Estimated by a model fitted to DFT

R-3m Bi3Se4(0001) on P3112 V6C5(0001) was studied in ML-estimated r2SCAN+rVV10, where its separation work equals 1.93 J m⁻².
Within ML-estimated r2SCAN+rVV10, the CaF2(110) (fluorite structure)–Ca(001) interface (remark: this method failed a lab check: a work of adhesion's change between two substrates) is found to have an ideal work of separation (W_sep) of 0.6 J m⁻².
Fm-3m Al(111) on I222 Ag2BaSnS4(100) was studied in ML-estimated r2SCAN+rVV10 (remark: this method failed a lab check: work of separation), where its separation work equals 0.86 J m⁻².
ScNiSb(110) on top of cubic C(111) was studied in ML-estimated r2SCAN+rVV10, where its separation work equals 3.68 J m⁻².
Within ML-estimated r2SCAN+rVV10, P63/mmc Zr(0001) on R-3c Al2O3(0001) (remark: this method failed a lab check: work of separation) is found to have a separation work of 1.84 J m⁻².
MgAg(111) on top of ScPd3(100) was studied in ML-estimated r2SCAN+rVV10, where its separation work equals 2.94 J m⁻².
TiC(100) on top of Bi2MgO6(100) was studied in ML-estimated r2SCAN+rVV10 (remark: this method failed a lab check: work of separation), where its separation work equals 3.37 J m⁻².
HgIn(01-12) on top of Pd(111) was studied in ML-estimated r2SCAN+rVV10, where its separation work equals 3 J m⁻².
Within ML-estimated r2SCAN+rVV10, PtCoO2(01-12) on top of rhombohedral GeTe(11-20) (remark: this method failed a lab check: work of separation) is found to have a separation work of 1.18 J m⁻².
Within ML-estimated r2SCAN+rVV10, ZrSi(010) on top of NiSi2(110) is found to have a separation work of 2.36 J m⁻².
the ZnO(11−20) (wurtzite structure)–Pd(001) interface was studied in ML-estimated r2SCAN+rVV10 (remark: this method failed a lab check: a work of adhesion's change between two substrates), where its ideal work of separation (W_sep) equals 1.54 J m⁻².
HgF2(110) on top of Bi2MgO6(110) was studied in ML-estimated r2SCAN+rVV10, where its separation work equals 1.05 J m⁻².
CrO2(100) on top of MgTe(10-10) was studied in ML-estimated r2SCAN+rVV10 (remark: this method failed a lab check: work of separation), where its separation work equals 0.89 J m⁻².
Within ML-estimated r2SCAN+rVV10, RbLuSe2(10-14) on top of SrIn2P2(10-10) is found to have a separation work of 0.52 J m⁻².
WB(001) on top of WSi2(101) was studied in ML-estimated r2SCAN+rVV10, where its separation work equals 3.43 J m⁻².
Within ML-estimated r2SCAN+rVV10, the CoO-terminated PtCoO2(01−11) (delafossite structure)–Ir(001) interface (remark: this method has passed no lab check, and failed one on pairs that react) is found to have an ideal work of separation (W_sep) of 3.07 J m⁻².
Pm-3n Nb3Sn(100) on Pnnm CrB4(101) was studied in ML-estimated r2SCAN+rVV10, where its separation work equals 4.07 J m⁻².
Within ML-estimated r2SCAN+rVV10, Pt2Si(101) on top of RbSmO2(10-14) (remark: this method failed a lab check: work of separation) is found to have a separation work of 1.13 J m⁻².
Within ML-estimated r2SCAN+rVV10, Pt3Sn(111) on LaOCl(001) (matlockite structure) (remark: this method failed a lab check: a work of adhesion's change between two substrates) is found to have an ideal work of separation (W_sep) of 0.46 J m⁻².
Within ML-estimated r2SCAN+rVV10, Fe(110) on top of MgTe(10-10) (remark: this method failed a lab check: work of separation) is found to have a separation work of 1.24 J m⁻².
Within ML-estimated r2SCAN+rVV10, MgPd(111) on top of NiSi2(111) is found to have a separation work of 2.67 J m⁻².
Within ML-estimated r2SCAN+rVV10, Cmce Ga(001) on Fd-3m Si(110) (remark: this method failed a lab check: work of separation) is found to have a separation work of 1.78 J m⁻².
AuSn(0001) on top of K(110) was studied in ML-estimated r2SCAN+rVV10, where its separation work equals 1.16 J m⁻².
Within ML-estimated r2SCAN+rVV10, Mo5Si3(110) on top of YScO3(001) (remark: this method failed a lab check: work of separation) is found to have a separation work of 1.8 J m⁻².
Nb2Se3(10-1) on top of PdTe(10-10) was studied in ML-estimated r2SCAN+rVV10, where its separation work equals 0.46 J m⁻².
Within ML-estimated r2SCAN+rVV10, Cc Ga2Se3(010) on Ama2 Sr2GeSe4(100) is found to have a separation work of 0.9 J m⁻².
HfC(100) on top of Tm(0001) was studied in ML-estimated r2SCAN+rVV10, where its separation work equals 2.72 J m⁻².
AlGaAs2(100) [zincblende (110)] on top of BaCu4S3(011) was studied in ML-estimated r2SCAN+rVV10, where its separation work equals 1.11 J m⁻².
TaRu(101) on top of PbCl2(100) was studied in ML-estimated r2SCAN+rVV10 (remark: this method failed a lab check: work of separation), where its separation work equals 1.41 J m⁻².
Within ML-estimated r2SCAN+rVV10, Li(111) on top of Dy(0001) is found to have a separation work of 1.39 J m⁻².
Cu3Au(111) on top of Sr2TiO4(001) was studied in ML-estimated r2SCAN+rVV10 (remark: this method failed a lab check: work of separation), where its separation work equals 0.87 J m⁻².
Al(110) on top of Ta2C(01-11) was studied in ML-estimated r2SCAN+rVV10, where its separation work equals 3.14 J m⁻².